ML-HSE06 gives Ca4Cu2O7 in P21/c an optical permittivity ε$_{opt}$ of 5.35.

ML-r²SCAN gives Sr2YAlS5 in Cmc21 an optical dielectric constant calculated with r2SCAN of 4.86.

ML-r²SCAN gives Sc$_2$YSbO$_8$ in Cmmm an optical permittivity ε$_{opt}$ of 4.63.

ML-r²SCAN predicts that Ga$_3$Gd$_2$Sm$_3$O$_{12}$ in Ia$\bar{3}$d has an optical dielectric constant calculated with r2SCAN of 3.96.

ML-r²SCAN predicts that ScMg$_3$N$_3$ in P$\bar{1}$ has an optical permittivity ε$_{opt}$ of 5.67.

ML-r2SCAN+U and HSE06 predicts that CrLi$_6$F$_8$ in I4/mmm has an optical permittivity ε$_{opt}$ of 2.05.

ML-r2SCAN and HSE06 gives Nb$_5$PaEuK$_7$O$_{20}$ in Pbam an optical permittivity ε$_{opt}$ of 3.92.

ML-r2SCAN+U and HSE06 gives CoAl$_7$Rb$_2$K$_{14}$F$_{40}$ in Pnma an optical permittivity ε$_{opt}$ of 1.92.

ML-r²SCAN gives YGa5N6 in P43212 an optical permittivity ε$_{opt}$ of 5.88.

ML-r²SCAN predicts that Ni2GeS3 in Cc has an optical dielectric constant calculated with r2SCAN of 16.5.

ML-r²SCAN gives Sr$_2$MgB$_2$O$_6$ in R$\bar{3}$m an optical dielectric constant calculated with r2SCAN of 3.03.

ML-HSE06 gives NbTi$_5$O$_{13}$ in P2$_1$/c an optical permittivity ε$_{opt}$ of 6.13.

ML-r2SCAN and r2SCAN+rVV10 gives Sr$_2$CaSb$_2$ in P$\bar{3}$m1 an optical permittivity ε$_{opt}$ of 7.74.

ML-HSE06 predicts that Ti$_3$La$_2$Sm$_2$O$_{12}$ in I4/mmm has an optical permittivity ε$_{opt}$ of 4.87.

ML-HSE06 gives Mg$_3$SnSi$_4$O$_{12}$ in R32 an optical permittivity ε$_{opt}$ of 3.14.

ML-HSE06 gives SnCr$_2$TiBa$_2$O$_8$ in Cm an optical permittivity ε$_{opt}$ of 5.03.